Output of a DFT surrogate for known or invented materials.

According to ML-r2SCAN meta-GGA, AlCr4Te8 (R-3m) has a predicted band gap of 0.0 eV.

According to ML-r2SCAN+rVV10, P63/mmc AuSn(10-10) on Pmmn Cu3Ge(001) (remark: this method failed a lab check) has a separation work of 1.6 J/m2.

According to ML-r2SCAN+rVV10, the PdTe2/1L-PtS2 junction has a W_ad (unrelaxed) of 0.3 J/m2.

According to ML-HSE06 hybrid DFT, Ge on Al's site in AlPS4 (P-42c) (remark: further charges may be stable) has a (−1/0) level relative to the valence band maximum of 2.3 eV.

At the ML-r2SCAN+U level, Mn3(SeO3)3·H2O (P-1) shows a predicted band gap of 3.2 eV.

At the ML-HSE06 hybrid DFT level, FrCaBr3 (Pnma) shows a high-frequency dielectric constant of 2.9.

At the ML-r2SCAN meta-GGA level, the (10-17) surface of BaSrIr (R-3m) shows a workfunction of 2.3 eV.

According to ML-r2SCAN+rVV10, InGe2P (Pmn21) (at 300 K) has a lattice thermal conductivity without isotope scattering of 25 W/m·K.

According to ML-r2SCAN+U and HSE06, Mg6CdNiO8 (P4/mmm) has a static k value of 12.

At the ML-r2SCAN meta-GGA level, the (011) surface of V2C (Pnma) shows a workfunction of 3.9 eV.

At the ML-r2SCAN meta-GGA level, HoFe5B3 (Pnma) shows a ΔH_f of -0.3 eV atom⁻¹.

According to ML-r2SCAN with HSE06 band edges, Nb3Os on InAs(110) (remark: this method failed a lab check) has an E_c − E_F at the interface of -0.5 eV.

At the ML-r2SCAN with HSE06 band edges level, the hydrogen interstitial in ordered In0.75Al0.25N (Cm) (in the growth that favours it most) (remark: further charges may be stable) shows a defect formation energy E^f for a mid-gap Fermi level of 0.3 eV.

According to ML-HSE06 + SOC, InAs0.3125P0.6875/In0.875Ga0.125As0.25P0.75 on GaAs(001) (remark: this method failed a lab check) has a valence band offset ΔE_v (positive if lower in In0.875Ga0.125As0.25P0.75) of 0.1 eV.

According to ML-r2SCAN+rVV10, BaCd3Te2Pb2O7 (P2_1/m) has a shear modulus G of 19 GPa.

According to ML-r2SCAN meta-GGA, LaCu2InPb (I4/mmm) has a plasma frequency ω_p of 4.9 eV.

At the ML model of a dielectric-dependent hybrid + SOC level, Sr0.5Pb0.5HfO3/La0.5Bi0.5InO3 on SrTiO3(001) (remark: this method failed a lab check) shows a conduction band offset ΔE_c (positive if lower in Sr0.5Pb0.5HfO3) of 0.0 eV.

According to ML-r2SCAN meta-GGA, the neutral nickel vacancy in MgNi2P2 (I4/mmm) (Ni-rich) has a defect formation energy of 0.6 eV.

At the ML-r2SCAN+rVV10 level, the ZrMoO5(112) surface (I4/mmm) shows a γ_surf of 0.6 J/m2.

At the ML-r2SCAN+rVV10 level, the TiTe2/1L-ZrS3 junction shows a W_ad (unrelaxed) of 0.3 J/m2.

According to ML-r2SCAN+rVV10 with HSE06 band edges, a trigonal Mg3Sb2(0001)/tetragonal Ca2ZnN2(001) stack has a valence band offset ΔE_v (positive if lower in Ca2ZnN2) of 1.0 eV.

According to ML-r2SCAN+rVV10, Ce(001) in contact with KBr(110) (remark: this method failed a lab check) has an ideal work of separation (W_sep) of 0.5 J/m2.

According to ML-r2SCAN meta-GGA, ordered In0.75Ga0.25Sb (I-42m) (temperature: 300) has an isotopically pure average lattice thermal conductivity at 300 K (r2SCAN, BTE) of 12 W/m·K.

At the ML-r2SCAN meta-GGA level, Sr6Sn5N2 (Pmmn) shows a predicted band gap of 0.0 eV.